Surrogate-model predictions

| compound | space group | system | functional | remark | result |
|---|---|---|---|---|---|
| hafnium oxide HfO2 | Pca2_1 | Na_Hf–Y_Hf complex | ML-hybrid DFT (HSE06) | shallow levels aren't counted | transition level above valence band (-2/-4) 1.83 eV |
| alpha-quartz SiO2 | P3221 | Mg on Si's site next to a vacancy of Si | estimated hybrid DFT (HSE06) | shallow levels aren't counted | transition level above valence band (-1/-2) 3.7 eV |
| zinc-blende GaAs | - | Si_As–Y_Ga complex | ML-estimated hybrid DFT (HSE06) | shallow levels aren't counted | transition level above valence band (0/-1) 0.24 eV |
| 3C-SiC | F-43m | O_C–Cl_i complex | estimated hybrid DFT (HSE06) | shallow levels aren't counted | transition level above valence band (+3/+1) 0.25 eV |
| monoclinic ZrO2 | P21/c | Hf on Zr's site next to Re on Zr's site | ML-estimated hybrid DFT (HSE06) | shallow levels aren't counted | transition level above valence band (0/-1) 4.75 eV |